All values below are estimates from a machine-learned model of what the named method would give, not calculations or measurements. Some random noise has been added.

What does ML-predicted HSE06 give for the binding energy (neutral pair from neutral constituents, > 0 is attractive) of a substitutional Mg impurity at the Ge site next to the Mn interstitial in zinc blende Si0.5Ge0.5 (atomically ordered alloy)? 2.0 eV.
Evaluating the binding energy of the complex for neutral pair from neutral constituents (energy cost of separating the pair) for the complex formed by aluminum-site gallium and an interstitial vanadium atom in 2H-aluminium nitride with ML-predicted HSE06 gives 0.59 eV.
Our ML-predicted HSE06 estimate of the binding energy (positive if they attract) (between neutral defects) for the boron–yttrium complex (B_i–Y_Ge) in α-Ge is 3.4 eV.
If ML-predicted r²SCAN is used for potassium(110) in contact with titanium monosilicide (001) across an interface containing an amount of oxygen equivalent to 0.57 ML (remark: not checked against measurements), the resulting relaxed separation work (lower of the values for leaving the impurity on the film or on the substrate) is 0.9 J m⁻².
What does ML-predicted HSE06 give for the binding energy of the complex for neutral pair from neutral constituents (positive if bound) of ruthenium at a substitutional site paired with titanium at a substitutional site (Ru(Si)–Ti(Si)) in silicon (Si)? 1.1 eV.
The ML-predicted r²SCAN functional places the best-site segregation energy (interface minus semiconductor interior) for substitutional boron where VNi3 meets silicon(110) (remark: an idealized interface) at about -0.4 eV.
ML-predicted HSE06 capture energy (drop in energy on adding one neutral interstitial to the neutral cluster) for a vacancy whose nearest neighbours include three Mg in silicon (Si) with interstitial ruthenium attached: 2.20 eV.
Based on ML-predicted HSE06, the E_bind for neutral pair from neutral constituents (> 0 is attractive) for the (V_S–Pd_i) defect complex in zincblende ZnS is estimated at 3.19 eV.
ML-predicted r²SCAN predicts the interfacial segregation energy (energy at the preferred interface site, taking the semiconductor interior as zero) for a single palladium interstitial at the Rh2Sn/silicon(111) interface (remark: an idealized interface) to be about -1.9 eV.
In the ML-predicted r²SCAN description of the gold(111)/iridium oxide (110) interface after the addition of chlorine at a dose of 2.5e14 cm^-2 (remark: not checked against measurements), the relaxed separation work (lower of the values for leaving the impurity on the film or on the substrate) is 0.57 J m⁻².
[ML-predicted HSE06] The total binding energy for the Zn3SV cluster in Si (remark: all defects neutral) is 7.8 eV.
In ML-predicted HSE06, the association energy (neutral defects, energy released on pairing) associated with a H–Pt defect pair (H(O)–Pt(Al)) in rhombohedral lanthanum aluminum oxide (R-3c) is about 0.98 eV.
Turning to an interface between amorphous Ta0.6Si0.4O2.3 and silicon(100) containing interstitial aluminum (remark: an idealized interface; a learned potential made the glass), the ML-predicted r²SCAN solute segregation energy (energy with the dopant at its preferred interface site less that with it in the semiconductor) amounts to about -4.0 eV.
The work of adhesion (energy per area to part the interface into relaxed surfaces, leaving the impurity where the energy is lower) obtained with ML-predicted r2SCAN+rVV10 for magnesium(0001) bonded to W-terminated ditungsten boride (001) with 3/4 ML of hydrogen in between (remark: this method has passed no lab check, and failed one on pairs that react) is 2.2 J m⁻².
The impurity-modified work of separation that ML-predicted r2SCAN+rVV10 assigns to cadmium(0001) on V-terminated SrVO3(001) with 1.3e15 atoms/cm² of carbon trapped beneath the film (remark: this method has passed no lab check, and failed one on pairs that react) is 0.56 J m⁻².
